# Predictions of a model fitted to DFT for real and hypothetical materials (not simulated directly)

When K3Si20 (Cmmm) is calculated with ML-r²SCAN (remark: without LO-TO splitting), the top zone-centre optical mode is 498 cm^-1.